{"formula": "orthorhombic RbP₄N₇", "sg": "Pnma", "xc": "ML-HSE", "birefringence Δn": 0.040}
{"formula": "LuSeBr", "sg": "Pmmn", "xc": "ML-r2SCAN+rVV10 shifted to the HSE06 gap", "n(0)": 2.25}